ML-r2SCAN+rVV10 gives monoclinic Nd2TiV2Te10 (space group No. 12) a shear modulus of 17 GPa.